Estimates from a network trained on simulations for real and hypothetical materials (not first-principles results).

Compound; Functional; Remark; n-type barrier height [eV]
NbRh3 on Ge(001); ML-r2SCAN with HSE06 band edges; this method failed a lab check; 0.58
HfSn on Si(001); ML-r2SCAN with HSE06 band edges; this method failed a lab check; 0.29
6H-SiC (0001̄)/V₃Pt interface; ML-r2SCAN with HSE06 band edges; this method failed a lab check; 1.06
InGaAs₂ (001)/Ag₃Sn interface; ML-r2SCAN with HSE06 band edges; this method failed a lab check; 0.02
3C-SiC (110)/Ni₂In₃ interface; ML-r2SCAN with HSE06 band edges; this method failed a lab check; 0.71
GaSb (100)/C₄₉-TiSi₂ interface; ML-r2SCAN with HSE06 band edges; this method failed a lab check; 0.38
GaN (0001̄)/W₅Si₃ interface; ML-r2SCAN with HSE06 band edges; this method failed a lab check; 0.28
ZnO (0001̄)/ScAl₃ interface; ML-r2SCAN with HSE06 band edges; this method failed a lab check; -0.13